# Properties predicted by machine learning for materials that may not exist (not calculations)

GaAs0.9375P0.0625/In0.3125Ga0.6875As0.0625P0.9375 interface (substrate: In0.125Ga0.875P(110)) / ML-HSE06+SOC (remark: this method failed a lab check) / barrier height for holes going from GaAs0.9375P0.0625 to In0.3125Ga0.6875As0.0625P0.9375: 0.5 eV
a-TaSiOxNy (Ta:Si = 57:43, O:N = 92:8) / ML-r²SCAN (remark: a learned potential made the glass) / formation energy E_f: -2.8 eV atom⁻¹
I4/mcm RbN3(112) on Fm-3m SrS(100) / ML-r²SCAN+rVV10 with HSE06 band edges / barrier height for holes going from RbN3 to SrS: -1.4 eV
Ag1 Na1 O4 Y2 (P-6m2, hexagonal) / ML-r²SCAN / static dielectric constant κ: 11
Ca7Mg2N6 (C2/m) / ML-r²SCAN+U+rVV10 / CBM effective mass: 0.3 m_e
Al3 Fe2 Ni8 Ta5 Ti6 (I4/m, tetragonal) / ML-r²SCAN / bulk modulus K: 181 GPa
a-AlSiOxNy (Al:Si = 59:41, O:N = 81:19) / ML-r²SCAN (remark: a learned potential made the glass) / formation energy E_f: -2.6 eV atom⁻¹
Be19In8B7 (Fm-3m), (100) surface / ML-r²SCAN / surface energy σ: 0.8 J/m^2
a-Ge0.28As0.27Te0.45 / ML-r²SCAN+rVV10 (remark: a learned potential made the glass) / mass density: 5.2 g/cm³
amorphous SiO2/HfO2 with a mixed-oxide dipole layer (50% Lu, 50% Te) / ML-r²SCAN (remark: a learned potential made the glass; this method failed a lab check; the HfO2 is largely crystalline) / ΔVth: -0.44 V
Ga2 In9 Y1 (P4/mmm, tetragonal), pair of Y_In and In_Y antisite defects, charge: 0 / ML-r²SCAN / formation energy of a pair of neighbouring anti-site defects: 0.6 eV
a-Al0.7P0.21Si0.09O1.755 / ML-r²SCAN with HSE06's shift (remark: a learned potential made the glass; this method failed a lab check) / estimated E_Tauc: 6.4 eV
Cd1 Ni4 Sb12 (Im-3, cubic) / ML-r²SCAN+rVV10 / bare plasma frequency ωpl: 3.9 eV
P213 RuSi(100) on F-43m CdS(110) / ML-r²SCAN+rVV10 (remark: this method failed a lab check) / interface separation energy: 1.3 J/m^2
Ce5 Cu1 Sn3 (P6_3/mcm, hexagonal), (11-22) surface plane / ML-r²SCAN / workfunction: 3.2 eV
Ge1 Hf1 Pt5 Zn1 (I4/mmm, tetragonal) / ML-r²SCAN / estimated band gap Eg: 0.0 eV